Machine-learning estimates, not calculations

{"compound": "tetragonal YB4 (100) with a cubic NiAl (111) overlayer", "method": "ML-estimated r2SCAN+rVV10", "W_sep [J/m²]": 3.23}
{"compound": "hexagonal Ti2AlC (0001) with an orthorhombic Ta5B6 (010) overlayer", "method": "ML-estimated r2SCAN+rVV10", "W_sep [J/m²]": 5.72}
{"compound": "orthorhombic Na2PtO2 (001) with a kagome CoSn (20-21) overlayer", "method": "ML-estimated r2SCAN+rVV10", "remark": "this method failed a lab check: work of separation", "W_sep [J/m²]": 0.61}
{"compound": "β-In2S3 (001) with an orthorhombic YGe3 (010) overlayer", "method": "ML-estimated r2SCAN+rVV10", "remark": "this method failed a lab check: work of separation", "W_sep [J/m²]": 2.13}
{"compound": "tetragonal Bi2O2Se (103) with an anti-bixbyite Mg3P2 (110) overlayer", "method": "ML-estimated r2SCAN+rVV10", "W_sep [J/m²]": 1.38}
{"compound": "Pbcn Mo2C(010) on P63/mmc Ta4AlC3(0001)", "method": "ML-estimated r2SCAN+rVV10", "W_sep [J/m²]": 5.02}
{"compound": "α-Ti3SiC2 (0001) with an orthorhombic PtSi (011) overlayer", "method": "ML-estimated r2SCAN+rVV10", "W_sep [J/m²]": 4.09}
{"compound": "tetragonal SrMoO4 (101) with a monoclinic TaAs2 (20-1) overlayer", "method": "ML-estimated r2SCAN+rVV10", "remark": "this method failed a lab check: work of separation", "W_sep [J/m²]": 0.53}
{"compound": "TiSi2 (021) (Cmcm) with a cubic YIr2 (110) overlayer", "method": "ML-estimated r2SCAN+rVV10", "W_sep [J/m²]": 4.52}
{"compound": "hexagonal Cr2AlC (0001) with a L10 MnPt (001) overlayer", "method": "ML-estimated r2SCAN+rVV10", "W_sep [J/m²]": 4.82}
{"compound": "Fm-3m Be2C(111) on Fd-3m C(111)", "method": "ML-estimated r2SCAN+rVV10", "W_sep [J/m²]": 3.28}
{"compound": "rhombohedral GaF3 (01-12) with an orthorhombic Cs2P3 (001) overlayer", "method": "ML-estimated r2SCAN+rVV10", "W_sep [J/m²]": 0.64}
{"compound": "orthorhombic Ta5B6 (010) with an orthorhombic Y4C5 (010) overlayer", "method": "ML-estimated r2SCAN+rVV10", "W_sep [J/m²]": 3.68}
{"compound": "cubic SiC2N4 (110) with an orthorhombic Ti3B4 (001) overlayer", "method": "ML-estimated r2SCAN+rVV10", "remark": "this method failed a lab check: work of separation", "W_sep [J/m²]": 0.95}
{"compound": "CsCl-type ThTe (100) with a cubic NbO (100) overlayer", "method": "ML-estimated r2SCAN+rVV10", "W_sep [J/m²]": 3.02}
{"compound": "Fm-3m InTe(111) on R-3m MoB2(10-14)", "method": "ML-estimated r2SCAN+rVV10", "W_sep [J/m²]": 1.44}
{"compound": "Ag(001) on Ta2O5(110) (B-type pentoxide structure)", "method": "ML-estimated r2SCAN+rVV10", "remark": "this method failed a lab check: a work of adhesion's change between two substrates", "W_sep [J/m²]": 0.82}
{"compound": "hexagonal Mo2GaC (10-12) with a monoclinic Pt6Si5 (001) overlayer", "method": "ML-estimated r2SCAN+rVV10", "W_sep [J/m²]": 2.86}
{"compound": "Pnma Ca2Ge(011) on Immm CsS(101)", "method": "ML-estimated r2SCAN+rVV10", "W_sep [J/m²]": 0.88}
{"compound": "MAX-phase Ti2GaN (0001) with a cubic Nb3Ge (100) overlayer", "method": "ML-estimated r2SCAN+rVV10", "W_sep [J/m²]": 4.43}
{"compound": "rhombohedral Sb2Te2Se (0001) with a cubic Mo3Ge (100) overlayer", "method": "ML-estimated r2SCAN+rVV10", "remark": "this method failed a lab check: work of separation", "W_sep [J/m²]": 2.07}
{"compound": "hexagonal Nb3Se4 (11-20) with a tetragonal TaAs (001) overlayer", "method": "ML-estimated r2SCAN+rVV10", "W_sep [J/m²]": 1.73}
{"compound": "hexagonal SrCuAs (0001) with a C15 YNi2 (111) overlayer", "method": "ML-estimated r2SCAN+rVV10", "remark": "this method failed a lab check: work of separation", "W_sep [J/m²]": 1.8}
{"compound": "R-3m TlBiS2(10-14) on Pnma ThSe2(101)", "method": "ML-estimated r2SCAN+rVV10", "W_sep [J/m²]": 0.66}